Estimates from a network trained on simulations for possibly hypothetical materials (not first-principles results).

barium monoselenide [Cmcm] by ML-r2SCAN+rVV10 => stiffness matrix element C<sub>12</sub> 15 GPa
LaAgSnSe<sub>3</sub> [P2<sub>1</sub>/m] by ML-r2SCAN+rVV10 => stiffness matrix element C<sub>12</sub> 28 GPa
Mg<sub>3</sub>Zn<sub>3</sub>SiGe<sub>2</sub> [P-3m1] by ML-r²SCAN => stiffness matrix element C<sub>12</sub> 49 GPa
InRh<sub>3</sub>Si<sub>2</sub> [Imma] by ML-r²SCAN => stiffness matrix element C<sub>12</sub> 124 GPa
Ag<sub>3</sub>TiSe<sub>4</sub> [P-43m] by ML-r2SCAN+rVV10 => stiffness matrix element C<sub>12</sub> 16 GPa
strontium acetylide [C2/c] by ML-r²SCAN => stiffness matrix element C<sub>12</sub> 33 GPa
Ag<sub>3</sub>CrO<sub>4</sub>Br [P4/nmm] by ML-r²SCAN => stiffness matrix element C<sub>12</sub> 51 GPa
RhWN<sub>3</sub> [P2<sub>1</sub>/m] by ML-r²SCAN => stiffness matrix element C<sub>12</sub> 130 GPa
SrZr<sub>4</sub>Al<sub>5</sub> [P4/mmm] by ML-r²SCAN => stiffness matrix element C<sub>12</sub> 64 GPa
YIr<sub>3</sub>B<sub>4</sub> [P6<sub>3</sub>/m] by ML-r²SCAN => stiffness matrix element C<sub>12</sub> 174 GPa
ScMg2Ga [P4/mmm] by ML-r²SCAN => stiffness matrix element C<sub>12</sub> 55 GPa
HfTaCu<sub>3</sub>GeMoPt<sub>5</sub> [P4/mmm] by ML-r²SCAN => stiffness matrix element C<sub>12</sub> 161 GPa
OsSiC<sub>6</sub> [Cmce] by ML-r²SCAN => stiffness matrix element C<sub>12</sub> 98 GPa
Y<sub>3</sub>Ru [P4/mmm] by ML-r²SCAN => stiffness matrix element C<sub>12</sub> 29 GPa
HoAgO<sub>2</sub> [R-3m] by ML-r²SCAN => stiffness matrix element C<sub>12</sub> 68 GPa
Sr<sub>2</sub>Hf<sub>3</sub>ZnGe<sub>2</sub> [P6<sub>3</sub>mc] by ML-r²SCAN => stiffness matrix element C<sub>12</sub> 47 GPa
Nb<sub>2</sub>CuP [C2/m] by ML-r²SCAN => stiffness matrix element C<sub>12</sub> 151 GPa
Cr<sub>3</sub>Te [Pm-3n] by ML-r²SCAN => stiffness matrix element C<sub>12</sub> 26 GPa
MgPV<sub>5</sub>O<sub>12</sub> [P1] by ML-r2SCAN+U => stiffness matrix element C<sub>12</sub> 70 GPa
BaSrLa2Tc2N8 [P1] by ML-r²SCAN => stiffness matrix element C<sub>12</sub> 58 GPa
CaTi3Zr2N6 [C2/m] by ML-r²SCAN => stiffness matrix element C<sub>12</sub> 120 GPa
LiFe<sub>3</sub>Mo<sub>2</sub>O<sub>8</sub> [C2/m] by ML-r2SCAN+U => stiffness matrix element C<sub>12</sub> 129 GPa
SrAgCoF6 [P-31c] by ML-r²SCAN => stiffness matrix element C<sub>12</sub> 58 GPa
BeHf<sub>2</sub>C [P6<sub>3</sub>/mmc] by ML-r²SCAN => stiffness matrix element C<sub>12</sub> 78 GPa
Sc<sub>22</sub>PC<sub>6</sub>S<sub>6</sub> [Cmmm] by ML-r²SCAN => stiffness matrix element C<sub>12</sub> 51 GPa
F1 Ho1 Mo1 O4 [P2₁/c] by ML-r²SCAN => stiffness matrix element C<sub>12</sub> 68 GPa
Ca<sub>9</sub>Cd<sub>2</sub>Cu<sub>2</sub>Ni<sub>6</sub>Au<sub>3</sub> [P1] by ML-r²SCAN => stiffness matrix element C<sub>12</sub> 41 GPa
C<sub>3</sub>H<sub>7</sub>ZnNO<sub>6</sub> [Pna2<sub>1</sub>] by ML-r2SCAN+U+rVV10 => stiffness matrix element C<sub>12</sub> 19 GPa
GeSe<sub>2</sub>S<sub>6</sub> [R3] by ML-r2SCAN+rVV10 => stiffness matrix element C<sub>12</sub> 18 GPa
quadruple perovskite GdCu<sub>3</sub>Mn<sub>4</sub>O<sub>12</sub> by ML-r2SCAN+U => stiffness matrix element C<sub>12</sub> 148 GPa
Al<sub>5</sub>As<sub>4</sub>P [P2<sub>1</sub>] by ML-r2SCAN+rVV10 => stiffness matrix element C<sub>12</sub> 49 GPa
Ba<sub>2</sub>Ag<sub>2</sub>In<sub>3</sub> [C2/m] by ML-r²SCAN => stiffness matrix element C<sub>12</sub> 29 GPa